Surrogate-model predictions for real and hypothetical materials (not calculations):

At the ML-r²SCAN level, amorphous Fe–Co–N (64 at.% Fe, 23 at.% Co and 13 at.% N) (remark: a learned potential made the glass) shows an energy of formation ΔEf of 0.06 eV per atom.
At the ML-r²SCAN+rVV10 level, amorphous boron indium oxide (In/(B+In) = 0.34) (remark: a learned potential made the glass) shows an energy of formation ΔEf of -2.29 eV per atom.
According to ML-r²SCAN+rVV10, amorphous NbSiOx (Nb:Si = 85:15) (remark: a learned potential made the glass) has an energy of formation ΔEf of -2.85 eV per atom.
At the ML-r²SCAN+rVV10 level, amorphous Ge6Te52Sn42 (remark: a learned potential made the glass) shows an energy of formation ΔEf of -0.07 eV per atom.
According to ML-r²SCAN, amorphous Fe–Zr–Si (69 at.% Fe, 6 at.% Zr and 25 at.% Si) (remark: a learned potential made the glass) has an energy of formation ΔEf of -0.13 eV per atom.
At the ML-r²SCAN+rVV10 level, amorphous Si0.54N0.46:H (13 at.% H, 2.060 g/cm3) (remark: a learned potential made the glass) shows an energy of formation ΔEf of -0.60 eV per atom.
At the ML-r²SCAN+rVV10 level, amorphous Zr75Ni25 oxynitride with 40% N (remark: a learned potential made the glass) shows an energy of formation ΔEf of -2.49 eV per atom.
According to ML-r²SCAN, amorphous Co–Hf–B (47 at.% Co, 17 at.% Hf and 36 at.% B) (remark: a learned potential made the glass) has an energy of formation ΔEf of -0.24 eV per atom.
At the ML-r²SCAN+rVV10 level, amorphous Ge0.55Ca0.27Al0.18Ox (remark: a learned potential made the glass) shows an energy of formation ΔEf of -2.39 eV per atom.
At the ML-r²SCAN level, amorphous Mg–Al–Ni (76 at.% Mg, 14 at.% Al and 10 at.% Ni) (remark: a learned potential made the glass) shows an energy of formation ΔEf of 0.01 eV per atom.
At the ML-r²SCAN+rVV10 level, amorphous La0.6Zr0.2Al0.2Ox (remark: a learned potential made the glass) shows an energy of formation ΔEf of -3.64 eV per atom.
According to ML-r²SCAN, amorphous Zr–Ta–Fe–B (42 at.% Zr, 13 at.% Ta, 12 at.% Fe and 33 at.% B) (remark: a learned potential made the glass) has an energy of formation ΔEf of -0.21 eV per atom.
According to ML-r²SCAN+rVV10, amorphous Nb66Mn34 oxide (remark: a learned potential made the glass) has an energy of formation ΔEf of -2.58 eV per atom.
According to ML-r²SCAN+rVV10, amorphous Si–Sb–Se (52 at.% Si, 26 at.% Sb and 22 at.% Se) (remark: a learned potential made the glass) has an energy of formation ΔEf of 0.02 eV per atom.
According to ML-r²SCAN+rVV10, amorphous In0.66Si0.19Ga0.15Ox (remark: a learned potential made the glass) has an energy of formation ΔEf of -2.06 eV per atom.
At the ML-r²SCAN+rVV10 level, amorphous Zr-La-O-N (cation ratio Zr:La = 76:24, N/(N+O) = 0.49) (remark: a learned potential made the glass) shows an energy of formation ΔEf of -2.66 eV per atom.
According to ML-r²SCAN+rVV10, amorphous Zr17Ag7Te76 (remark: a learned potential made the glass) has an energy of formation ΔEf of -0.21 eV per atom.
According to ML-r²SCAN+rVV10, amorphous Te0.75Ta0.25Ox (remark: a learned potential made the glass) has an energy of formation ΔEf of -1.63 eV per atom.
According to ML-r²SCAN+rVV10, amorphous LaZnHfOx (La:Zn:Hf = 77:16:7) (remark: a learned potential made the glass) has an energy of formation ΔEf of -3.42 eV per atom.
At the ML-r²SCAN+rVV10 level, amorphous La0.46Lu0.28Te0.26Ox (remark: a learned potential made the glass) shows an energy of formation ΔEf of -2.99 eV per atom.
At the ML-r²SCAN level, amorphous Fe–Sc–Zr (53 at.% Fe, 35 at.% Sc and 12 at.% Zr) (remark: a learned potential made the glass) shows an energy of formation ΔEf of 0.06 eV per atom.
According to ML-r²SCAN+rVV10, amorphous Zr–Sb–Te–S (9 at.% Zr, 23 at.% Sb, 8 at.% Te and 60 at.% S) (remark: a learned potential made the glass) has an energy of formation ΔEf of -0.35 eV per atom.
According to ML-r²SCAN+rVV10, amorphous Al0.72B0.19Ge0.05Ti0.04Ox (remark: a learned potential made the glass) has an energy of formation ΔEf of -3.00 eV per atom.
According to ML-r²SCAN+rVV10, amorphous Sb–Te–Se (39 at.% Sb, 31 at.% Te and 30 at.% Se) (remark: a learned potential made the glass) has an energy of formation ΔEf of -0.09 eV per atom.
At the ML-r²SCAN+rVV10 level, amorphous Sn0.6In0.21Ta0.13La0.06Ox (remark: a learned potential made the glass) shows an energy of formation ΔEf of -2.06 eV per atom.
At the ML-r²SCAN+rVV10 level, amorphous Se–H (77 at.% Se and 23 at.% H, 2.258 g/cm3) (remark: a learned potential made the glass) shows an energy of formation ΔEf of 0.13 eV per atom.
At the ML-r²SCAN+rVV10 level, amorphous Ta0.67Sc0.33Ox (remark: a learned potential made the glass) shows an energy of formation ΔEf of -3.26 eV per atom.
According to ML-r²SCAN+rVV10, amorphous Ga–Te–Se (17 at.% Ga, 7 at.% Te and 76 at.% Se) (remark: a learned potential made the glass) has an energy of formation ΔEf of -0.18 eV per atom.
At the ML-r²SCAN+rVV10 level, amorphous Hf0.48Nb0.3Ge0.22Ox (remark: a learned potential made the glass) shows an energy of formation ΔEf of -3.00 eV per atom.
At the ML-r²SCAN+rVV10 level, amorphous Si0.5Ca0.2Zn0.2P0.1Ox (remark: a learned potential made the glass) shows an energy of formation ΔEf of -2.80 eV per atom.
According to ML-r²SCAN+rVV10, amorphous Mg–Si–H (14 at.% Mg, 43 at.% Si and 43 at.% H, 1.970 g/cm3) (remark: a learned potential made the glass) has an energy of formation ΔEf of 0.05 eV per atom.
At the ML-r²SCAN+rVV10 level, amorphous Si–As–Se (23 at.% Si, 29 at.% As and 48 at.% Se) (remark: a learned potential made the glass) shows an energy of formation ΔEf of -0.20 eV per atom.